Crystal  Symmetry  System  Theory  Remark  E_form (EF at midgap) [eV]
Ga4Y2Sr6O15  C2, No. 5  Eu substitutional on Y, in the growth that favours it most  ML-r2SCAN with HSE06 band edges  further charges may be stable  0.09
LuTaO4  C2/c  V on Ta's site, in the growth that favours it most  ML-r2SCAN with HSE06 band edges  further charges may be stable  0.49
BiYO3  R3c, No. 161  Pb substitutional on Bi, in the growth that favours it most  ML-r2SCAN with HSE06 band edges  further charges may be stable  -0.22
GaSr3Si24C3N31  Pc, No. 7  N interstitial, in the growth that favours it most  ML-r2SCAN with HSE06 band edges  further charges may be stable  4.33